{"formula": "InGaO3(0001) [P63/mmc]/ScCl3(0001) [R-3] interface", "xc": "ML-r²SCAN+rVV10 with HSE06 band edges", "valence offset (film less substrate) [eV]": 0.66}
{"formula": "C2/m As2Te3(201) on P4mm BaTiO3(100)", "xc": "ML-r²SCAN+rVV10 with HSE06 band edges", "valence offset (film less substrate) [eV]": 1.92}